Surrogate-model predictions

Crystal & Functional & Remark & Result \\
\hline
Amm2 KNbO3(010) on Fm-3m Na2Se(111) & ML-estimated r²SCAN+rVV10 & - & work of separation (WoS) 0.44 J m-2 \\
Ni$_3$Se$_2$(10$\bar{1}$1)/CdTe(100) stack & ML-estimated r²SCAN+rVV10 & this method failed a lab check: work of separation & work of separation (WoS) 0.42 J m-2 \\
Fm-3m Co2FeAl(111) on I41/amd ScVO4(101) & ML-estimated r²SCAN+rVV10 & this method failed a lab check: work of separation & work of separation (WoS) 1.58 J m-2 \\
Pd$_{16}$S$_7$(110)/MgAg(110) stack & ML-estimated r²SCAN+rVV10 & - & work of separation (WoS) 2.62 J m-2 \\
NbSe$_2$(0001)/tetragonal YSi$_2$(101) stack & ML-estimated r²SCAN+rVV10 & - & work of separation (WoS) 1.34 J m-2 \\
ThP(100)/cubic CdSe(110) stack & ML-estimated r²SCAN+rVV10 & this method failed a lab check: work of separation & work of separation (WoS) 1.03 J m-2 \\
Pm-3m SrTiO3(110) on Pbam Ca2SnO4(101) & ML-estimated r²SCAN+rVV10 & - & work of separation (WoS) 1.3 J m-2 \\
Be(0001) bonded to TiSi(110) & ML-estimated r²SCAN+rVV10 & this method has passed no lab check, and failed one on pairs that react & interfacial cleavage energy 2.46 J m-2 \\
Nb(111)/monoclinic MoO$_2$(10$\bar{1}$) stack & ML-estimated r²SCAN+rVV10 & - & work of separation (WoS) 3.36 J m-2 \\
TbMg(110)/Si$_2$N$_2$O(110) stack & ML-estimated r²SCAN+rVV10 & this method failed a lab check: work of separation & work of separation (WoS) 2.62 J m-2 \\
P21/c NdS2(100) on Fd-3m Si(110) & ML-estimated r²SCAN+rVV10 & - & work of separation (WoS) 1.2 J m-2 \\
Ge$_2$ON$_2$(110)/YTaO$_4$(11$\bar{1}$) stack & ML-estimated r²SCAN+rVV10 & - & work of separation (WoS) 1.18 J m-2 \\
Hf$_3$AlN(001)/MgH$_2$(110) stack & ML-estimated r²SCAN+rVV10 & this method failed a lab check: work of separation & work of separation (WoS) 1.97 J m-2 \\
Na$_3$OCl(100)/Te$_2$SO$_7$(010) stack & ML-estimated r²SCAN+rVV10 & - & work of separation (WoS) 0.6 J m-2 \\
P21/c NdPO4(010) on Fm-3m BaS(100) & ML-estimated r²SCAN+rVV10 & - & work of separation (WoS) 0.46 J m-2 \\
TaNi$_3$(001)/HfB$_2$(0001) stack & ML-estimated r²SCAN+rVV10 & - & work of separation (WoS) 5.36 J m-2 \\
Fm-3m Au(110) on F-43m GaN(100) & ML-estimated r²SCAN+rVV10 & this method failed a lab check: work of separation & work of separation (WoS) 2.35 J m-2 \\
Ga(111)/HfN(100) stack & ML-estimated r²SCAN+rVV10 & - & work of separation (WoS) 1.79 J m-2 \\
LiBr(110)/CdZnTe$_2$(100) [zincblende (110)] stack & ML-estimated r²SCAN+rVV10 & - & work of separation (WoS) 0.22 J m-2 \\
LiPb(10$\bar{1}$1)/NbC(100) stack & ML-estimated r²SCAN+rVV10 & - & work of separation (WoS) 1.29 J m-2 \\
P-3m1 Ti2O(01-11) on Fdd2 Au2O3(110) & ML-estimated r²SCAN+rVV10 & this method failed a lab check: work of separation & work of separation (WoS) 6.61 J m-2 \\
FeGa$_3$(001)/BaO(100) stack & ML-estimated r²SCAN+rVV10 & - & work of separation (WoS) 1.09 J m-2 \\
InGaAs$_2$(001) [zincblende (100)]/RbErO$_2$(0001) stack & ML-estimated r²SCAN+rVV10 & - & work of separation (WoS) 0.37 J m-2 \\
Cmcm TaB(001) on P63/mmc MoTe2(0001) & ML-estimated r²SCAN+rVV10 & this method failed a lab check: work of separation & work of separation (WoS) 1.24 J m-2 \\